According to ML-r²SCAN, V in Ni at 500 K has a grain-boundary segregation free energy ΔG$_{seg}$ of -0.19 eV.

At the ML-r²SCAN level, La2Pd3Al [P63/mmc] shows a ρ(300 K) of 57 micro-ohm cm.